{"formula": "AlAs0.625P0.375/InP on GaAs0.1875P0.8125(110)", "xc": "ML-HSE06 + SOC", "remark": "this method failed a lab check", "electron barrier from the first layer into the second [eV]": -0.13}
{"formula": "interface of In0.4375Al0.3125Ga0.25P with In0.5Al0.4375Ga0.0625P on a (001) InP substrate", "xc": "ML-HSE06 + SOC", "remark": "this method failed a lab check", "electron barrier from the first layer into the second [eV]": 0.01}
{"formula": "interface of In0.375Ga0.625As0.8125Sb0.1875 with InP0.875As0.125 on a (001) GaSb substrate", "xc": "ML-HSE06 + SOC", "remark": "this method failed a lab check", "electron barrier from the first layer into the second [eV]": 0.29}
{"formula": "Al0.5625Ga0.4375N/InN on GaN(0001)", "xc": "ML-HSE06 + SOC", "remark": "this method failed a lab check", "electron barrier from the first layer into the second [eV]": -1.58}